BaMnO3 [R-3], (10-11) surface
functional: ML-r2SCAN+U
VBM depth below vacuum: 4.00 eV

AgSbSe3 [Pnma]
functional: ML-r²SCAN
rigidity modulus: 11.5 GPa

ZrVO4F [Cc], (101) slab
functional: ML-r²SCAN
surface energy γ: 0.68 J/m2

nickel monoaluminide (110) contact to platinum disulfide monolayer
functional: ML-r2SCAN+rVV10 with HSE06 band edges
remark: this method failed a lab check
n-type Schottky barrier height: 1.22 eV

Na2SnO3 [P-1]
functional: ML-HSE
high-frequency relative permittivity: 3.08

Ge–As–S glass (22 at.% Ge, 28 at.% As and 50 at.% S)
functional: ML-r2SCAN+rVV10
remark: a learned potential made the glass
density: 3.27 g/cm3

HfV2O7 [C2/c], (110) slab, from the bulk band edges
functional: ML-HSE
VBM depth below vacuum: 10.32 eV

face-centered cubic Ta, dilute Ba solute
functional: ML-r²SCAN
solution energy E_sol (elemental solute reference): 5.22 eV

Zn5Cu4 [I4/mmm]
functional: ML-GGA-PBEsol
ρ(300 K): 4.20 μΩ·cm

Y2Hf3Zn3Cu6Se12S3 [I-4], Hf vacancy
functional: ML-HSE
remark: further charges may be stable
E(+/0) - E_VBM: 0.23 eV

Ba3SrSb2O9 [P63/mmc], (10-11) slab
functional: ML-r2SCAN+rVV10
VBM depth below vacuum: 3.93 eV

FeRhSeO6 [P42nm]
functional: ML-r2SCAN+U
mh*: 4.5 m_0

YInO4 [Cmc21], (100) slab
functional: ML-r²SCAN
VBM depth below vacuum: 5.50 eV

Hf-Ca-O-N glass (cation ratio Hf:Ca = 59:41, N/(N+O) = 0.17)
functional: ML-r2SCAN+rVV10
remark: a learned potential made the glass
density: 6.98 g/cm3

tetragonal lanthanum copper oxysulfide (101)/cubic bismuth stannate (110)
functional: ML-r2SCAN+rVV10 with HSE06 band edges
VBO (film − the substrate): 2.25 eV

Bi [R-3m], dilute Si solute
functional: ML-r2SCAN+rVV10
solution energy E_sol (elemental solute reference): 1.23 eV